compound & space group & theory & B/G \\
\hline
ZnCu$_2$O$_3$(O$_2$) & C2/m, #12 & ML-r2SCAN+U & 2.56 \\
WMnIn & I4mm, #107 & ML-r2SCAN & 1.86 \\
Mn4Co2SnSi & P-4m2 & ML-r2SCAN & 1.70 \\
ScPdPtCu & F-43m, #216 & ML-r2SCAN & 6.00 \\
MgNb$_6$O$_{16}$ & Pm, #6 & ML-r2SCAN & 2.34 \\
RbLi(NO3)2 & R-3, #148 & ML-r2SCAN & 1.99 \\
YPt$_3$La$_2$ & P6$_3$/mmc, #194 & ML-r2SCAN & 3.43 \\
Sr$_4$MnFe$_3$Ge$_4$ & Cmcm, #63 & ML-r2SCAN & 1.49 \\
La$_2$Pt$_5$Ga$_3$ & P4/m, #83 & ML-r2SCAN & 3.61 \\
Ba$_3$Sr$_3$Pt$_2$O$_{10}$ & C2/c, #15 & ML-r2SCAN & 2.21 \\
MnFe$_3$Ge$_4$ & R3, #146 & ML-r2SCAN & 1.69 \\
CaSbNi4 & F-43m & ML-r2SCAN & 2.93 \\
BaY$_2$Se$_4$ & C222, #21 & ML-r2SCAN & 1.75 \\
La4SbSe2S3 & Pmmm & ML-r2SCAN+rVV10 & 2.07 \\
VNb$_2$Mo & F-43m, #216 & ML-r2SCAN & 4.77 \\
La3Fe6Ag2Pd & I4/mmm & ML-r2SCAN & 3.07 \\
Y$_3$LuO$_6$ & P2$_1$/m, #11 & ML-r2SCAN & 2.13 \\
Sc$_2$CoRh$_3$ & Pmm2, #25 & ML-r2SCAN & 2.61 \\
Sc$_3$ZrRu$_4$ & I4/mmm, #139 & ML-r2SCAN & 2.31 \\
NdSc$_5$P$_6$ & C2/m, #12 & ML-r2SCAN & 1.51 \\
Y$_2$NiRh$_4$Ge$_3$ & P-4m2, #115 & ML-r2SCAN & 3.67 \\
Sr$_2$Ga$_2$SiO$_7$ & P2$_1$, #4 & ML-r2SCAN & 1.99 \\
LaIrZnAl$_4$ & I4/mmm, #139 & ML-r2SCAN & 1.59 \\
Sr$_{14}$Ge$_{16}$Pd$_7$W$_3$ & Cmmm, #65 & ML-r2SCAN & 1.85 \\